Estimated by a model fitted to DFT

| compound | theory | remark | interfacial work of separation [J/m^2] |
|---|---|---|---|
| VRh₃(100) grown on cubic ZrO₂(110) | surrogate r2SCAN+rVV10 | this method failed a lab check: work of separation | 2.3 |
| cubic TaN(100) grown on Ba₂BiSbO₆(011̄2) | surrogate r2SCAN+rVV10 | this method failed a lab check: work of separation | 1.1 |
| P6222 NbGe2(0001) on P6/mmm NbB2(10-11) | surrogate r2SCAN+rVV10 | - | 3 |
| AgMg(110) on LaGaO₃(010) | surrogate r2SCAN+rVV10 | this method failed a lab check: a work of adhesion's change between two substrates | 2.4 |
| Li(110) on PbO(001) | surrogate r2SCAN+rVV10 | this method failed a lab check: a work of adhesion's change between two substrates | 0.5 |
| MgI₂(0001) grown on Sr₄As₂O(101) | surrogate r2SCAN+rVV10 | - | 0.3 |
| I4/mmm Gd2BiO2(101) on Pm-3m TmMg(100) | surrogate r2SCAN+rVV10 | - | 2.4 |
| I4/mcm Zr2Si(101) on Fm-3m CaO(100) | surrogate r2SCAN+rVV10 | this method failed a lab check: work of separation | 1.4 |
| BaAg₅(101̄0) grown on AgInSe₂(110) | surrogate r2SCAN+rVV10 | this method failed a lab check: work of separation | 1.5 |
| CuS₂(110) grown on Ag₂SO₄(011) | surrogate r2SCAN+rVV10 | this method failed a lab check: work of separation | 0.9 |
| Pmmn Cu3Sn(001) on I-42d CuInS2(103) | surrogate r2SCAN+rVV10 | this method failed a lab check: work of separation | 1.2 |
| Sr(0001) grown on HoTl(110) | surrogate r2SCAN+rVV10 | - | 1.4 |
| ZrC(100) grown on SrHg(110) | surrogate r2SCAN+rVV10 | - | 1.5 |
| ScRh₃(110) grown on ErNiSb(110) | surrogate r2SCAN+rVV10 | this method failed a lab check: work of separation | 3.3 |
| Ca₄Bi₂O(001) grown on TmOI(001) | surrogate r2SCAN+rVV10 | - | 0.3 |
| MoGe₂(001) grown on WP₂(010) | surrogate r2SCAN+rVV10 | - | 2.2 |
| CrO₂(110) grown on hexagonal CdSe(101̄0) | surrogate r2SCAN+rVV10 | this method failed a lab check: work of separation | 0.7 |
| ThSe(100) grown on LaSeF(0001) | surrogate r2SCAN+rVV10 | this method failed a lab check: work of separation | 0.9 |
| BaNb₂O₆(010) grown on ScNbO₄(110) | surrogate r2SCAN+rVV10 | - | 0.9 |
| P63/mmc AgAlO2(10-10) on Cmc21 SrBi2Ta2O9(110) | surrogate r2SCAN+rVV10 | - | 0.9 |
| Li(110) on N-terminated MoN(112̄0) | surrogate r2SCAN+rVV10 | this method has passed no lab check, and failed one on pairs that react | 2.3 |
| Ni(111) on HfC(001) | surrogate r2SCAN+rVV10 | this method has passed no lab check, and failed one on pairs that react | 3.1 |
| HfW₂(111) grown on BeSe(110) | surrogate r2SCAN+rVV10 | this method failed a lab check: work of separation | 2.1 |
| NbIr₃(110) grown on V₃Ge(110) | surrogate r2SCAN+rVV10 | - | 7 |